Task: estimate the ML-r2SCAN+rVV10 with HSE06 band edges result for a Nb(110) contact to 1L SnS2 (remark: this method failed a lab check).
Answer: electron barrier 1.06 eV

Q: What does ML-r2SCAN+rVV10 with HSE06 band edges give for an IrTe2 contact to 1L PdSe2 (remark: this method failed a lab check)?
A: The electron barrier is 1.21 eV.